| compound | symmetry | method | result |
|---|---|---|---|
| MgPdIrZn intermetallic | F-43m, #216 | ML-r2SCAN, quasi-harmonic to first order | average linear CTE at room temperature (r2SCAN) 11 10⁻⁶/K |
| barium rhenium oxide (Ba4Re6O19) | P-3m1, #164 | ML-r2SCAN, quasi-harmonic to first order | average linear CTE at room temperature (r2SCAN) 5 10⁻⁶/K |
| Ga2SnS | I-42d | ML-r2SCAN | average linear thermal expansivity at room temperature 10 10⁻⁶/K |
| lithium hafnium titanium nitride (LiHf6Ti9N10) | Cc, #9 | ML-r2SCAN+rVV10, quasi-harmonic to first order | average linear CTE at room temperature (r2SCAN) 6 10⁻⁶/K |